Machine-learning estimates, not calculations

We ran surrogate r2SCAN+rVV10 on a film of hexagonal Pt$_{2}$B(10$\bar{1}$0) on cubic BaF$_{2}$(110) (remark: this method failed a lab check: work of separation) and found that its ideal work of separation (W$_{sep}$) is 0.4 J/m². When a film of cubic Co$_{2}$MnSn(110) on cubic Au(110) is calculated with surrogate r2SCAN+rVV10, the ideal work of separation (W$_{sep}$) is 2.79 J/m². When a film of orthorhombic AgCd$_{2}$GaS$_{4}$(100) on orthorhombic BaCl$_{2}$(100) is calculated with surrogate r2SCAN+rVV10, the ideal work of separation (W$_{sep}$) is 0.65 J/m². When a film of cubic PrB$_{6}$(111) on trigonal SrMg$_{2}$As$_{2}$(0001) is calculated with surrogate r2SCAN+rVV10 (remark: this method failed a lab check: work of separation), the ideal work of separation (W$_{sep}$) is 0.78 J/m². When Ta$_{2}$C(01$\bar{1}$1) with a Pb(001) overlayer is calculated with surrogate r2SCAN+rVV10 (remark: this method has passed no lab check, and failed one on pairs that react), the separation work is 1.69 J/m². When a film of W(110) [Im$\bar{3}$m] on orthorhombic LaScO$_{3}$(100) is calculated with surrogate r2SCAN+rVV10 (remark: this method failed a lab check: work of separation), the ideal work of separation (W$_{sep}$) is 2.05 J/m². When a film of cubic Ge(100) on tetragonal AgLaOS(102) is calculated with surrogate r2SCAN+rVV10, the ideal work of separation (W$_{sep}$) is 1.27 J/m². We ran surrogate r2SCAN+rVV10 on a film of cubic LuIr$_{2}$(100) on cubic Ca(100) and found that its ideal work of separation (W$_{sep}$) is 2.78 J/m². When Pm-3m NbIr3(100) on Im-3m Nb(111) is calculated with surrogate r2SCAN+rVV10, the ideal work of separation (W$_{sep}$) is 5.29 J/m². We ran surrogate r2SCAN+rVV10 on P6/mmm ThNi2(10-11) on Fm-3m DyH2(110) and found that its ideal work of separation (W$_{sep}$) is 1.96 J/m². We ran surrogate r2SCAN+rVV10 on a film of monoclinic Nb$_{6}$C$_{5}$(11$\bar{1}$) on tetragonal BaTe$_{2}$(101) (remark: this method failed a lab check: work of separation) and found that its ideal work of separation (W$_{sep}$) is 2.36 J/m². When a film of tetragonal TiAl(001) on cubic RbCl(100) is calculated with surrogate r2SCAN+rVV10 (remark: this method failed a lab check: work of separation), the ideal work of separation (W$_{sep}$) is 0.33 J/m². When a film of trigonal TiTe$_{2}$(0001) on hexagonal MoP(10$\bar{1}$1) is calculated with surrogate r2SCAN+rVV10, the ideal work of separation (W$_{sep}$) is 1.19 J/m². When Cmcm YSi(010) on Cmcm ZrSi2(021) is calculated with surrogate r2SCAN+rVV10, the ideal work of separation (W$_{sep}$) is 2.13 J/m². We ran surrogate r2SCAN+rVV10 on a film of orthorhombic Pd$_{3}$B(110) on tetragonal PdHg(101) and found that its ideal work of separation (W$_{sep}$) is 2.66 J/m². We ran surrogate r2SCAN+rVV10 on a film of cubic Ag(100) on tetragonal V$_{5}$Si$_{3}$(100) and found that its ideal work of separation (W$_{sep}$) is 2.66 J/m². When P4/mmm NbIr(101) on P63/mmc WSe2(0001) is calculated with surrogate r2SCAN+rVV10 (remark: this method failed a lab check: work of separation), the ideal work of separation (W$_{sep}$) is 1.21 J/m². We ran surrogate r2SCAN+rVV10 on a film of cubic PmPo(100) on hexagonal BaAg$_{5}$(10$\bar{1}$0) and found that its ideal work of separation (W$_{sep}$) is 1.23 J/m². When P63/mmc PdTe(10-10) on Pnma SrHfO3(001) is calculated with surrogate r2SCAN+rVV10 (remark: this method failed a lab check: work of separation), the ideal work of separation (W$_{sep}$) is 0.66 J/m². We ran surrogate r2SCAN+rVV10 on a film of cubic Au(110) on cubic KH(110) (remark: this method failed a lab check: work of separation) and found that its ideal work of separation (W$_{sep}$) is 1.36 J/m². When a film of trigonal Ti$_{2}$O(01$\bar{1}$1) on orthorhombic KCuO$_{2}$(010) is calculated with surrogate r2SCAN+rVV10 (remark: this method failed a lab check: work of separation), the ideal work of separation (W$_{sep}$) is 4.6 J/m². We ran surrogate r2SCAN+rVV10 on a film of tetragonal V$_{5}$Si$_{3}$(110) on cubic Si(110) (remark: this method failed a lab check: work of separation) and found that its ideal work of separation (W$_{sep}$) is 3.62 J/m². We ran surrogate r2SCAN+rVV10 on a film of hexagonal TiB$_{2}$(10$\bar{1}$1) on rhombohedral Sb$_{2}$Te$_{2}$Se(0001) (remark: this method failed a lab check: work of separation) and found that its ideal work of separation (W$_{sep}$) is 0.73 J/m². When I-42d CuAlS2(110) on R-3m RbNdS2(10-14) is calculated with surrogate r2SCAN+rVV10, the ideal work of separation (W$_{sep}$) is 0.58 J/m². When a film of orthorhombic PtGe(011) on tetragonal CoPt(101) is calculated with surrogate r2SCAN+rVV10, the ideal work of separation (W$_{sep}$) is 2.51 J/m². When a film of rhombohedral MgTiO$_{3}$(0001) on orthorhombic SrCO$_{3}$(100) is calculated with surrogate r2SCAN+rVV10, the ideal work of separation (W$_{sep}$) is 1.23 J/m². We ran surrogate r2SCAN+rVV10 on a film of cubic Na(111) on cubic LaPb$_{3}$(111) and found that its ideal work of separation (W$_{sep}$) is 0.76 J/m². We ran surrogate r2SCAN+rVV10 on I4/mcm CuAl2(110) on Cmcm Ca3VN3(010) (remark: this method failed a lab check: work of separation) and found that its ideal work of separation (W$_{sep}$) is 1.59 J/m². When a film of cubic RbGeI$_{3}$(100) on cubic TiPtGe(100) is calculated with surrogate r2SCAN+rVV10, the ideal work of separation (W$_{sep}$) is 1.18 J/m². We ran surrogate r2SCAN+rVV10 on a film of cubic CoSi$_{2}$(110) on hexagonal Ta$_{3}$AlC$_{2}$(0001) and found that its ideal work of separation (W$_{sep}$) is 4.72 J/m². When Fm-3m TaN(100) on I-4 Ni3P(110) is calculated with surrogate r2SCAN+rVV10, the ideal work of separation (W$_{sep}$) is 2.65 J/m². We ran surrogate r2SCAN+rVV10 on rutile-type TiO$_{2}$(100) with a CoAl(110) overlayer (remark: this method failed a lab check: a work of adhesion's change between two substrates) and found that its separation work is 1.25 J/m².